Compound  Symmetry  Method  Hole density-of-states effective mass [m₀]
MgCoGeO4  Imma, #74  ML-r2SCAN+U  6